Estimated by a model fitted to DFT

Formula, Symmetry, System, Method, Result
wurtzite GaN, -, Ca_Ga-Ge_Ga pair, surrogate HSE06, binding energy (positive if they attract) (Ca_Ga(0) + Ge_Ga(+1) → Ca_Ga–Ge_Ga(+1)) 0.25 eV
monoclinic HfO2, P21/c, "I on O's site next to interstitial vanadium (V, which isn't a vacancy)", estimated HSE06, binding energy (positive if they attract) (I_O(+3) + vanadium_i(+3) → I_O–vanadium_i(+6)) -1.39 eV
beta-SiC, -, Be on Si's site next to Zn on Si's site, surrogate HSE06, binding energy (Fermi level at the conduction band's bottom) -1.62 eV